According to ML-r²SCAN+rVV10 with HSE06 band edges, In vacancy in InAl2As3 [Cc] (in the growth that favours it most) (remark: further charges may be stable) has a formation energy with Fermi level in mid gap of 2.80 eV.
According to ML-r²SCAN with HSE06 band edges, the TaMoN–GaP(001) interface (remark: this method failed a lab check) has an electron barrier of 1.13 eV.